About these data: all values are estimated by a machine-learned model of the named method and are neither calculated nor measured. Some random noise has been added.

The surrogate r²SCAN result for the solute segregation energy (energy with the dopant at its preferred interface site less that with it in the semiconductor) of fluorine at an interstitial site at the SiGe (110) face beneath a layer of Mo3Ge (remark: an idealized interface) is -0.4 eV.
Surrogate r²SCAN puts the bulk-to-interface segregation energy for palladium at an interstitial site at the interface between YSi and Ge (001) (remark: an idealized interface) at -1.6 eV.
With exchange and correlation described by surrogate r²SCAN, the best-site segregation energy (interface minus semiconductor interior) for the aluminum interstitial at the interface of Si (110) with an overlayer of Lu (remark: an idealized interface) is -3.3 eV.
The surrogate r²SCAN segregation energy for magnesium on a host lattice site at the interface between RhIn and Si (001) (remark: an idealized interface) is about -3.8 eV.
For a system consisting of magnesium at a site normally held by Ge at the plane of contact between Au2Ga and Ge (001) (remark: an idealized interface), the surrogate r²SCAN energy of segregation (dopant at the optimal interface site minus dopant in the semiconductor) is -1.7 eV.
[surrogate r²SCAN] The segregation energy (minimum dopant energy over interface sites minus its energy within the semiconductor) for the nitrogen interstitial at the plane of contact between YSi and SiGe (001) (remark: an idealized interface) is -2.6 eV.
Going by surrogate r²SCAN, the bulk-to-interface segregation energy for an interstitial sulfur atom where Re meets SiGe (001) (remark: an idealized interface) should be -3.8 eV.
Within surrogate r²SCAN, the segregation energy per dopant atom for an extra scandium atom between lattice sites at the boundary between SiGe (001) and a film of Sr5Si3 (remark: an idealized interface) comes to -1.9 eV.
If you need the bulk-to-interface segregation energy for nickel at an interstitial site located at the Si (110)/Hf2Cu boundary (remark: an idealized interface), surrogate r²SCAN gives -1.4 eV.
For a system consisting of palladium at an interstitial site sitting between the YSb film and the Ge (001) surface (remark: an idealized interface), the surrogate r²SCAN interface segregation energy (referenced to the dopant inside the semiconductor, negative if the best interface site attracts it) is about -1.5 eV.
